Surrogate-model predictions

polar orthorhombic HfO2 in Pca21, nearest-neighbor pair of In at a Hf site and Ca substituting for Hf | ML-estimated HSE06 | binding energy (positive if they attract) (Fermi level at mid-gap) -0.28 eV
4H-SiC, Cl at a site normally held by C immediately neighbouring a single In atom replacing C | ML-estimated HSE06 | energy released by the reaction Cl_C(-1) + In_C(-1) → Cl_C–In_C(-2) 0.18 eV
monoclinic ZrO2, Ge on the Zr sublattice adjacent to S substituting for O | ML-predicted HSE06 | pair binding energy at total charge +6 1.53 eV